Estimates for ideal, clean interfaces

Crystal; Functional; Work of separation per unit area [J/m^2]
Fd-3m HfMo2(110) on P42/mnm RuO2(100); ML-r²SCAN+rVV10; 5.62
B2 TiTc(100)/cubic CoSi(100) junction; ML-r²SCAN+rVV10; 4.86